Machine-learning estimates, not calculations

Pm-3m ScAl3(110) on P4/mmm FeNi(100); estimated r²SCAN+rVV10; work of separation: 3.62 J/m²
BaAg5(0001)/Sr3SiO(010); estimated r²SCAN+rVV10 (remark: this method failed a lab check: work of separation); work of separation: 1.03 J/m²